{"compound": "Al0.625Ga0.375As/Si on Ge(001)", "method": "ML-HSE06 with spin–orbit coupling", "remark": "this method failed a lab check", "valence band offset (Al0.625Ga0.375As relative to Si) [eV]": -0.3}
{"compound": "In0.75Ga0.25As/In0.125Al0.875As0.5Sb0.5 on AlAs(001)", "method": "ML-HSE06 with spin–orbit coupling", "remark": "this method failed a lab check", "valence band offset (In0.75Ga0.25As relative to In0.125Al0.875As0.5Sb0.5) [eV]": -0.1}
{"compound": "ZnO–In0.375Al0.625N heterointerface, strained to GaN (0001)", "method": "ML-HSE06 with spin–orbit coupling", "remark": "this method failed a lab check", "valence band offset (ZnO relative to In0.375Al0.625N) [eV]": 0.1}
{"compound": "GaAs0.875P0.125–GaAs0.9375P0.0625 heterointerface, strained to GaAs (001)", "method": "ML-HSE06 with spin–orbit coupling", "remark": "this method failed a lab check", "valence band offset (GaAs0.875P0.125 relative to GaAs0.9375P0.0625) [eV]": 0.0}
{"compound": "In0.1875Ga0.8125As0.125Sb0.875/AlAs on Al0.375Ga0.625As(001)", "method": "ML-HSE06 with spin–orbit coupling", "remark": "this method failed a lab check", "valence band offset (In0.1875Ga0.8125As0.125Sb0.875 relative to AlAs) [eV]": 1.7}
{"compound": "InAs–In0.875Ga0.125As0.6875Sb0.3125 heterointerface, strained to InP (001)", "method": "ML-HSE06 with spin–orbit coupling", "remark": "this method failed a lab check", "valence band offset (InAs relative to In0.875Ga0.125As0.6875Sb0.3125) [eV]": -0.4}
{"compound": "In0.75Ga0.25As0.875P0.125–Zn0.375Cd0.1875Mg0.4375S0.4375Se0.5625 heterointerface, strained to GaSb (001)", "method": "ML-HSE06 with spin–orbit coupling", "remark": "this method failed a lab check", "valence band offset (In0.75Ga0.25As0.875P0.125 relative to Zn0.375Cd0.1875Mg0.4375S0.4375Se0.5625) [eV]": 1.2}
{"compound": "In0.3125Ga0.6875As0.4375P0.5625/In0.25Al0.625Ga0.125As on GaP(001)", "method": "ML-HSE06 with spin–orbit coupling", "remark": "this method failed a lab check", "valence band offset (In0.3125Ga0.6875As0.4375P0.5625 relative to In0.25Al0.625Ga0.125As) [eV]": 0.0}
{"compound": "Hg0.125Zn0.4375Cd0.4375S0.4375Te0.5625/InAs on AlAs0.375Sb0.625(001)", "method": "ML-HSE06 with spin–orbit coupling", "remark": "this method failed a lab check", "valence band offset (Hg0.125Zn0.4375Cd0.4375S0.4375Te0.5625 relative to InAs) [eV]": -0.3}
{"compound": "AlAs0.125P0.875/In0.75Ga0.25As0.875P0.125 on In0.6875Ga0.3125As(001)", "method": "ML-HSE06 with spin–orbit coupling", "remark": "this method failed a lab check", "valence band offset (AlAs0.125P0.875 relative to In0.75Ga0.25As0.875P0.125) [eV]": -0.4}
{"compound": "ZnS0.125Te0.875/Zn0.75Cd0.25Se0.25Te0.75 on GaAs(001)", "method": "ML-HSE06 with spin–orbit coupling", "remark": "this method failed a lab check", "valence band offset (ZnS0.125Te0.875 relative to Zn0.75Cd0.25Se0.25Te0.75) [eV]": 0.0}
{"compound": "CdTe–Zn0.1875Cd0.8125Te heterointerface, strained to InSb (110)", "method": "ML-HSE06 with spin–orbit coupling", "remark": "this method failed a lab check", "valence band offset (CdTe relative to Zn0.1875Cd0.8125Te) [eV]": 0.0}
{"compound": "CdSe–MgS0.625Te0.375 heterointerface, strained to InP (001)", "method": "ML-HSE06 with spin–orbit coupling", "remark": "this method failed a lab check", "valence band offset (CdSe relative to MgS0.625Te0.375) [eV]": 0.0}
{"compound": "Al0.0625Ga0.9375As0.625P0.375/In0.25Al0.75P on GaAs(110)", "method": "ML-HSE06 with spin–orbit coupling", "remark": "this method failed a lab check", "valence band offset (Al0.0625Ga0.9375As0.625P0.375 relative to In0.25Al0.75P) [eV]": 0.7}
{"compound": "ZnS0.3125Te0.6875/Al0.1875Ga0.8125As0.75P0.25 on InP(001)", "method": "ML-HSE06 with spin–orbit coupling", "remark": "this method failed a lab check", "valence band offset (ZnS0.3125Te0.6875 relative to Al0.1875Ga0.8125As0.75P0.25) [eV]": -0.2}
{"compound": "InP/In0.125Al0.875As on GaAs(001)", "method": "ML-HSE06 with spin–orbit coupling", "remark": "this method failed a lab check", "valence band offset (InP relative to In0.125Al0.875As) [eV]": 0.1}